Surrogate-model predictions

Compound	System	Method	Remark	Transition level (+4/+2) below Ec [eV]
monoclinic Ga2O3	As_{O}–N_{O}	estimated hybrid DFT (HSE06)	shallow levels aren't counted	2.65